Rough figures, taken from calculations and perturbed at random.

The table lists the approximate HSE06 + spin-orbit coupling valence band discontinuity ΔEv (positive if higher in GaAs0.25P0.75) for the GaP0.75As0.25–Ga0.125Al0.875P heterointerface, pseudomorphic on GaP(001) as about 1.0 eV.
Within the approximate HSE06 + spin-orbit coupling approximation, the valence band discontinuity ΔEv (positive if higher in InAs) for the InAs–In0.4375Ga0.5625As0.25Sb0.75 heterointerface, pseudomorphic on GaSb(001) takes the value -0.52 eV.
Approximate HSE06 + spin-orbit coupling predicts the valence band discontinuity ΔEv (positive if higher in Al0.8125Ga0.1875P) for the Ga0.1875Al0.8125P–AlP0.625As0.375 heterointerface, pseudomorphic on Al0.8125Ga0.1875P(110) to be about -0.3 eV.
Within the approximate HSE06 + spin-orbit coupling approximation, the valence band discontinuity ΔEv (positive if higher in Si0.75Ge0.25) for the Ge0.25Si0.75–Ge0.96875Si0.03125 heterointerface, pseudomorphic on Si0.75Ge0.25(001) takes the value about -0.6 eV.
Property: valence band discontinuity ΔEv (positive if higher in AlAs0.875Sb0.125); system: the AlSb0.125As0.875–Ge heterointerface, pseudomorphic on GaAs(110); approximate HSE06 + spin-orbit coupling value: -0.9 eV.
The entry for the β-Al0.25In0.25Ga1.5O3–β-Ga1.25Al0.75O3 heterointerface, pseudomorphic on β-Ga2O3(010) (remark: this method failed a lab check: barrier for holes) records the approximate dielectric-dependent hybrid + spin-orbit coupling valence band discontinuity ΔEv (positive if higher in β-Al0.25In0.25Ga1.5O3) as 0.0 eV.
Modelling the AlSb0.0625As0.9375–Ga0.4375Al0.5625As heterointerface, pseudomorphic on GaAs(001) with approximate HSE06 + spin-orbit coupling, one finds that the valence band discontinuity ΔEv (positive if higher in AlAs0.9375Sb0.0625) is about 0.10 eV.
Approximate HSE06 + spin-orbit coupling puts the valence band discontinuity ΔEv (positive if higher in Si0.25Ge0.75) for the Ge0.75Si0.25–Ge0.25Si0.75 heterointerface, pseudomorphic on Si0.25Ge0.75(001) at 0.2 eV.
For the ZnTe0.3125S0.6875–ZnTe0.125Se0.875 heterointerface, pseudomorphic on GaAs(001), the approximate HSE06 + spin-orbit coupling valence band discontinuity ΔEv (positive if higher in ZnS0.6875Te0.3125) is about 0.2 eV.
According to approximate HSE06 + spin-orbit coupling, the valence band discontinuity ΔEv (positive if higher in Si) for the Si–Ge0.25Si0.75 heterointerface, pseudomorphic on Si(110) equals about -0.1 eV.
Approximate HSE06 + spin-orbit coupling | the Ge0.90625Si0.09375–Hg0.5Zn0.5S0.75Se0.25 heterointerface, pseudomorphic on Ge(110) | valence band discontinuity ΔEv (positive if higher in Si0.09375Ge0.90625) | 1.31 eV
We consider the MgSe0.0625S0.9375–Al0.5625In0.4375P heterointerface, pseudomorphic on GaAs(110), for which the approximate HSE06 + spin-orbit coupling valence band discontinuity ΔEv (positive if higher in MgS0.9375Se0.0625) is -1.87 eV.
The value we adopt for the approximate HSE06 + spin-orbit coupling valence band discontinuity ΔEv (positive if higher in In0.75Ga0.25Sb) of the Ga0.25In0.75Sb–Al0.0625In0.9375Sb heterointerface, pseudomorphic on In0.9375Al0.0625Sb(001) (remark: a layer has next to no gap) is about 0.2 eV.
